Machine-learning estimates, not calculations

According to ML-estimated r²SCAN+rVV10, P6222 NbGe2(0001) on R-3m Bi3Se4(0001) has an ideal work of separation of 1.33 J/m^2.
At the ML-estimated r²SCAN+rVV10 level, a GeS (001)/GaGeTe (0001) stack shows an ideal work of separation of 0.22 J/m^2.
At the ML-estimated r²SCAN+rVV10 level, a PbS (100)/rhombohedral MoS₂ (0001) stack shows an ideal work of separation of 0.38 J/m^2.
At the ML-estimated r²SCAN+rVV10 level, a HfTe₃ (001)/AgInS₂ (110) stack (remark: this method failed a lab check: work of separation) shows an ideal work of separation of 0.27 J/m^2.
According to ML-estimated r²SCAN+rVV10, a CuS (0001)/FeNi (101) stack has an ideal work of separation of 2.78 J/m^2.
At the ML-estimated r²SCAN+rVV10 level, a Sr₃BiN (110)/rhombohedral LaAlO₃ (11-20) stack shows an ideal work of separation of 1.07 J/m^2.
According to ML-estimated r²SCAN+rVV10, a Cu₂CdGeS₄ (010)/WS₂ (0001) stack has an ideal work of separation of 0.24 J/m^2.
According to ML-estimated r²SCAN+rVV10, P63/mmc NbSe2(0001) on R-3m B6P(01-12) (remark: this method failed a lab check: work of separation) has an ideal work of separation of 1.4 J/m^2.